Machine-learning estimates, not calculations

With ML-HSE06, we obtain for interstitial Mn carrying total charge 0 in rutile SnO2 an activation energy for migration of 0.31 eV.
Calculations on the 0 state of Be_i in GaAs (F-43m) (zinc-blende) with estimated HSE06 yield a migration barrier of 0.86 eV.
With estimated HSE06, we obtain for substitutional Zn on the Zr sublattice beside substitutional C on the O sublattice in monoclinic ZrO2 (remark: shallow levels aren't counted) a depth of the +1/0 level below the CBM of 1.73 eV.
With ML-estimated HSE06, we obtain for Cu on Sc's site next to F on O's site in bixbyite Sc2O3 a charge-neutral pair binding energy of 4.47 eV.
Calculations on a nearest-neighbor pair of an extra, interstitial cobalt atom and phosphorus in place of one oxygen atom in argutite (GeO2) with surrogate HSE06 yield a binding energy when E_F lies at the valence band's top of -2.68 eV.
With estimated HSE06, we obtain for a complex of a Ge_Zn substitution and interstitial H in zinc-blende ZnS (F-43m) a binding energy, neutral complex from neutral partners of 1.04 eV.
Calculations on a complex of the C-on-N substitution and the W_Al substitutional defect at nearest-neighbour separation in wurtzite AlN with estimated HSE06 yield a binding energy (Fermi level at the conduction band's bottom) of -0.26 eV.
With ML-predicted HSE06, we obtain for a vacant O site as a nearest neighbour of Zn at a site normally held by Al in θ-Al2O3 (remark: shallow levels aren't counted) a +1/-1 ionization level above the VBM of 3.64 eV.
With ML-HSE06, we obtain for the N_i defect immediately neighbouring the F-on-O substitution in β-Ga2O3 (C2/m) (remark: shallow levels aren't counted) a +3/+2 thermodynamic level below the CBM of 3.29 eV.
With estimated HSE06, we obtain for a single N atom replacing O paired with the N-on-O substitution at nearest-neighbour distance in HfO2 (Pca21) (remark: shallow levels aren't counted) a E(+1/-2) − E_VBM of 2.72 eV.
Calculations on the In_B-Si_B pair in c-BN with ML-estimated HSE06 yield a binding energy with pair and constituents neutral of 0.11 eV.
With surrogate HSE06, we obtain for the N_i defect next to an extra Mn atom between lattice sites in cubic In2O3 a fixed-charge binding energy for Mn_i(+2) + N_i(+1) → Mn_i–N_i(+3) of 0.58 eV.
With ML-estimated HSE06, we obtain for the Zn_C-C_i pair in C (Fd-3m) (remark: shallow levels aren't counted) a distance of the -1/-2 level below the conduction band of 1.12 eV.
Calculations on K at a site normally held by Si paired with a single Nb atom replacing Si at nearest-neighbour distance in beta-Si3N4 with ML-predicted HSE06 yield a binding energy of the neutral pair of 3.43 eV.
Calculations on Si at a site normally held by C paired with Nb substituting for Si at nearest-neighbour distance in 4H-SiC (P63mc) with surrogate HSE06 yield a binding energy evaluated at the valence band's top of 0.89 eV.
Calculations on a nearest-neighbor pair of a Ni interstitial and Ti in place of one Ce atom in ceria (CeO2) (Fm-3m) with ML-estimated HSE06 yield a E_B (neutral) of 1.02 eV.